# Estimates from a network trained on simulations for possibly hypothetical materials (not first-principles results)

KRb6O4 [P63mc]; ML-r²SCAN+rVV10; least unscreened plasma energy over polarisations: 0.4 eV
TaCaLiB6 [P4/mmm]; ML-r²SCAN; least unscreened plasma energy over polarisations: 1.4 eV